Estimated by a model fitted to DFT

Within surrogate r2SCAN+rVV10, In$_2$Ge$_2$O$_7$(010)/CeO$_2$(111) is found to have a work of separation of 1.15 J m-2. Within surrogate r2SCAN+rVV10, P63/mcm Zr5Al3C(10-10) on P21/c Pt5Se4(001) is found to have a work of separation of 2.84 J m-2.